Output of a DFT surrogate.

ML-r²SCAN + spin-orbit coupling predicts that NaInMo2O8 (space group P-3m1) has a valence spin splitting coefficient α of 0.0000 eV Å.
ML-r²SCAN shifted to the HSE06 gap gives RbPa2SbO8 (space group P23) an efficiency of an ideal solar cell 0.5 μm thick by direct absorption of 0.0 %.
ML-HSE06 hybrid DFT predicts that Sc$_{3}$Cu$_{3}$Sb$_{4}$(100) (space group I-43d) (from the bulk band edges) has an electron affinity of 3.82 eV.
ML-r2SCAN meta-GGA gives Zr$_{3}$TaZn$_{8}$ (space group R3m) a mean sound speed of 3.37 km/s.
ML-r2SCAN meta-GGA gives OsTi$_{2}$H$_{3}$ (space group Cmce) a bulk over shear modulus of 2.35.
ML-r2SCAN meta-GGA gives Y$_{2}$Ta$_{26}$Cr$_{6}$CuPd (space group P2$_{1}$/m) an absorption of a small sphere in water (400 to 700 nm) of 12.9 μm²/μm³.
ML-r2SCAN meta-GGA gives Rh2Ir (space group Cmcm) a Debye temperature of the mean phonon frequency of 307 K.
ML-HSE06 + spin-orbit coupling predicts that GaSb/Hg0.1875Zn0.8125Te on ZnTe(001) has an estimated second layer's gap of 1.41 eV.
ML-r2SCAN meta-GGA gives TiMo$_{2}$SbC$_{2}$ (space group P6$_{3}$/mmc) an absorption of a small sphere in water (400 to 700 nm) of 15.2 μm²/μm³.
ML-r²SCANh predicts that K$_{3}$Mn$_{2}$F$_{2}$Cl$_{5}$ (space group Immm) has a largest atomic moment of 4.3 μB.
ML-r2SCAN meta-GGA gives MnCo$_{2}$Ga$_{3}$ (space group P-3m1) a states at Fermi level with spin-orbit coupling of 0.352 per eV per atom.
ML-r²SCAN with HSE06 band edges gives ZrMo2 on AlGaSb2(001) (remark: this method failed a lab check) a hole barrier of 0.43 eV.
ML-r²SCAN+rVV10 predicts that In$_{24.1}$Zn$_{14.8}$Sn$_{3.4}$O$_{57.7}$ glass (remark: a learned potential made the glass) has a mean coordination of the cations of 5.16.
ML-HSE06 + spin-orbit coupling predicts that the junction between ZnTe and AlAs$_{0.125}$Sb$_{0.875}$ on InP(001) has an estimated second layer's gap of 1.21 eV.
ML-r2SCAN meta-GGA gives Ti2Si (space group I4/mcm) a Debye temperature of 658 K.
ML-r²SCAN with HSE06's shift predicts that Ge–Si–Ba–O glass (17.3 at.% Ge, 14.6 at.% Si, 2 at.% Ba and 66 at.% O) (remark: a learned potential made the glass; this method failed a lab check) has a refractive index at 633 nm of 1.575.